Properties predicted by machine learning for materials that may not exist

amorphous Zr47W38La11Ta4 oxide | ML-r²SCAN+rVV10 (remark: a learned potential made the glass) | Young's modulus 73 GPa
MgPt$_2$Zn$_2$ [C2/m, no. 12], paired Zn-on-Pt and Pt-on-Zn antisites, charge: 0 | ML-r2SCAN | energy to exchange two nearby atoms 0.80 eV